These calculated values have been blurred a little, so none is exact

| Formula | Space group | System | Theory | Remark | Result |
|---|---|---|---|---|---|
| theta-Al2O3 | - | vacancy–gallium defect pair (VAl–GaAl) | approximate HSE06 | - | association energy for Ga_Al^× + V_Al′′ ⇌ (Ga_Al-V_Al)′′ (isolated defects minus complex) 0.23 eV |
| monoclinic ZrO2 | P21/c | C on O's site next to Mg on Zr's site | approximate HSE06 | the host may rearrange around C_O(+4) | association energy for C_O^•••• + Mg_Zr′′ ⇌ (C_O-Mg_Zr)^•• (isolated defects minus complex) 2.96 eV |
| monoclinic HfO2 | P21/c | Ba on Hf's site next to Ca on Hf's site | approximate HSE06 | the host may rearrange around Ba_Hf–Ca_Hf(+1); a lower state of Ba_Hf–Ca_Hf(+1) may be missing; the host may rearrange around Ba_Hf(+1); a lower state of Ba_Hf(+1) may be missing; the host may rearrange around Ca_Hf(0) | association energy for Ba_Hf^• + Ca_Hf^× ⇌ (Ba_Hf-Ca_Hf)^• (isolated defects minus complex) 1.91 eV |
| 4H-SiC | P63mc | interstitial N | approximate HSE06 | N_i can rearrange into a lower defect | transition level ε(+2/+1) measured from the VBM -0.16 eV |
| diamond cubic Si | - | phosphorus–phosphorus defect pair (PSi–PSi) | approximate HSE06 | - | association energy for E_F at the VBM (isolated defects minus complex) -0.96 eV |